Values estimated by a neural network for real and hypothetical materials (not calculations)

Cl replacing O in monoclinic Ge(TeO₃)₂ (P2₁/c) (at the chemical potential limit most favorable to the defect) was studied in ML-r2SCAN with HSE06 band edges (remark: further charges may be stable), where its defect formation enthalpy with the Fermi energy at midgap equals 1.76 eV.
Within ML-r²SCAN, tetragonal Sr₂₂Ca₇SiNi₄ (P4/mmm) is found to have a shear modulus of 9.1 GPa.
Within an ML model of a dielectric-dependent hybrid+SOC, the SrHf₀.₅Ti₀.₅O₃/Ba₀.₅Ca₀.₅Hf₀.₇₅Ge₀.₂₅O₃ heterojunction (substrate: Ba₀.₅Pb₀.₅TiO₃(001)) (remark: this method failed a lab check) is found to have a conduction-band edge of Ba₀.₅Ca₀.₅Hf₀.₇₅Ge₀.₂₅O₃ above that of SrTi₀.₅Hf₀.₅O₃ of 1.34 eV.
Within ML-r2SCAN with HSE06's shift, amorphous Si63P19La18 oxynitride with 34% N (remark: a learned potential made the glass; this method failed a lab check) is found to have an estimated Tauc bandgap Eg of 5.13 eV.
NdGaO₃(001) (Pnma) grown on MgGeAs₂(001) (I4̄2d) was studied in ML-r2SCAN+rVV10 (remark: this method failed a lab check), where its work of separation per unit area equals 1.33 J/m².
Cu2CoSiS4 (Pc) was studied in ML-r²SCAN, where its high-frequency dielectric constant ε∞ (r2SCAN) equals 8.6.
Within ML-r2SCAN with HSE06 band edges, Nb on Hf's site in CaBi2HfO6 (R3) (remark: further charges may be stable) is found to have a (1+/0) level relative to the valence band maximum of 3.13 eV.
A dilute Co solute in Ga (Im-3m) was studied in ML-r²SCAN, where its enthalpy of dissolution of the solute from its elemental form equals 0.11 eV.